ML-DFT (r2SCAN) gives Si₇GeAs₄P₄Pd₈Au₈ (#160) an incompressibility of 117 GPa.
ML-r2SCAN+rVV10 with HSE06 band edges gives monolayer BiOBr on TaS2 (remark: this method failed a lab check) an electron barrier height of 1.23 eV.
ML-DFT (r2SCAN) gives amorphous 40.8Ga₂O₃·59.2TiO₂ (remark: a learned potential made the glass) a ΔE_form of -2.57 eV per atom.
ML-r2SCAN+rVV10 gives AcAgP₂Se₆ in bilayer form (remark: this method failed a lab check) an ideal work of separation of 0.264 J m-2.
ML-DFT (r2SCAN) predicts that Hf4Pt2In5 (P2/m) has a modulus of rigidity (G) of 56 GPa.
ML-HSE06 + SOC predicts that the In₀.₉₃₇₅Ga₀.₀₆₂₅P/In₀.₁₈₇₅Al₀.₈₁₂₅As₀.₁₂₅P₀.₈₇₅ interface grown on Al₀.₁₂₅Ga₀.₈₇₅P(001) (remark: this method failed a lab check) has a barrier height for holes going from In₀.₉₃₇₅Ga₀.₀₆₂₅P to In₀.₁₈₇₅Al₀.₈₁₂₅As₀.₁₂₅P₀.₈₇₅ of 0.60 eV.
ML-r2SCAN on a learned potential's paths predicts that V_Pd migration in TiPd₂ (#70) (path: the easiest) has an Em of 0.74 eV.
ML-DFT (r2SCAN) predicts that LiMg₃Zr₄O₈ (#115) has a modulus of rigidity (G) of 115 GPa.
ML-r2SCAN+rVV10 gives amorphous Hf80B20 oxynitride with 31% N (remark: a learned potential made the glass) a per-atom formation energy of -2.87 eV per atom.
ML-r2SCAN+rVV10 predicts that SnS₂ monolayer in contact with RuAl (110) has an unrelaxed work of separation W_sep of 5.86 J m-2.
ML-DFT (r2SCAN) gives the Cs₆Pb₅InBr₁₈ (011) surface (#2) a surface energy γ of 0.13 J m-2.
ML-HSE06 + SOC gives the GaAs₀.₅P₀.₅/GaAs₀.₁₈₇₅P₀.₈₁₂₅ interface grown on InP(001) (remark: this method failed a lab check) a barrier height for holes going from GaAs₀.₅P₀.₅ to GaAs₀.₁₈₇₅P₀.₈₁₂₅ of 0.06 eV.
ML-r2SCAN+rVV10 predicts that neutral V_Cl in NaZr₆AcCl₁₂ (#148) (Cl-rich) has an E_f of 4.56 eV.
ML-DFT (r2SCAN) predicts that AgY on amorphous ZrO2 (remark: a learned potential made the glass; this method failed a lab check) has an effective work function of 3.57 eV.
ML-DFT (r2SCAN) gives the yttrium orthosilicate (221̄) surface (#15) (from the bulk band edges) a VBM depth below vacuum of 6.98 eV.
ML-DFT (r2SCAN) gives CoAg₃Pt₂Au₄ (#155) a ΔHf of 0.01 eV per atom.